Rough figures, taken from calculations and perturbed at random

When a complex of a C_O substitution and Zn substituting for Al in α-Al2O3 is calculated with approximate HSE06 (remark: C_O–Zn_Al(+3) has rearranged away from the named sites), the transition level above valence band (+3/+2) is 2.8 eV. We ran approximate HSE06 on one Sc atom in place of a host Zr atom and one Hf atom in place of a host Zr atom side by side in monoclinic ZrO2 and found that its thermodynamic 0/-1 level above the valence band is 0.5 eV.